compound; method; remark; E_c − E_F at the interface [eV]
1L WSi₂N₄/Pt (111) interface; ML-r2SCAN+rVV10 with HSE06 band edges; this method failed a lab check; 1.98
monolayer MoS2 on Mg(0001); ML-r2SCAN+rVV10 with HSE06 band edges; this method failed a lab check; 0.39
monolayer BiOBr on Sb(0001); ML-r2SCAN+rVV10 with HSE06 band edges; this method failed a lab check; -0.19
1L MoSe₂/Tl (0001) interface; ML-r2SCAN+rVV10 with HSE06 band edges; this method failed a lab check; 0.36
1L WSi₂N₄/Td-WTe₂ interface; ML-r2SCAN+rVV10 with HSE06 band edges; this method failed a lab check; 1.58
monolayer PdSe2 on Ti2CCl2; ML-r2SCAN+rVV10 with HSE06 band edges; this method failed a lab check; 1.02
1L BiOCl/Mg (0001) interface; ML-r2SCAN+rVV10 with HSE06 band edges; this method failed a lab check; -0.46
1L α-In₂Se₃ (tetrahedral In down)/TaN (110) interface; ML-r2SCAN+rVV10 with HSE06 band edges; this method failed a lab check; 0.47
1L PtS₂/PdTe₂ interface; ML-r2SCAN+rVV10 with HSE06 band edges; this method failed a lab check; 0.74
1L Bi₂Se₃/Cu (100) interface; ML-r2SCAN+rVV10 with HSE06 band edges; this method failed a lab check; -0.80
1L MoSi₂N₄/NiSi₂ (111) interface; ML-r2SCAN+rVV10 with HSE06 band edges; this method failed a lab check; 0.83
1L antimonene/TiC (100) interface; ML-r2SCAN+rVV10 with HSE06 band edges; this method failed a lab check; 0.86
1L MoSe₂/Pd (111) interface; ML-r2SCAN+rVV10 with HSE06 band edges; this method failed a lab check; 1.01
1L ZrS₃/Pb (100) interface; ML-r2SCAN+rVV10 with HSE06 band edges; this method failed a lab check; 0.08
monolayer WS2 on Ir(111); ML-r2SCAN+rVV10 with HSE06 band edges; this method failed a lab check; 0.86
1L GeS/Rh (111) interface; ML-r2SCAN+rVV10 with HSE06 band edges; this method failed a lab check; 0.89
1L Bi₂Te₃/Os (101̄0) interface; ML-r2SCAN+rVV10 with HSE06 band edges; this method failed a lab check; -0.48
1L MoS₂/V (110) interface; ML-r2SCAN+rVV10 with HSE06 band edges; this method failed a lab check; 0.90
monolayer SnS2 on In(101); ML-r2SCAN+rVV10 with HSE06 band edges; this method failed a lab check; 0.16
1L Bi₂Te₃/Ir (110) interface; ML-r2SCAN+rVV10 with HSE06 band edges; this method failed a lab check; -0.52
1L HfSe₂/Zn (0001) interface; ML-r2SCAN+rVV10 with HSE06 band edges; this method failed a lab check; 0.22
1L SnS₂/Rh (111) interface; ML-r2SCAN+rVV10 with HSE06 band edges; this method failed a lab check; 0.43
1L HfS₂/PdTe₂ interface; ML-r2SCAN+rVV10 with HSE06 band edges; this method failed a lab check; 0.29
1L α-In₂Se₃ (octahedral In down)/TaS₂ interface; ML-r2SCAN+rVV10 with HSE06 band edges; this method failed a lab check; 0.65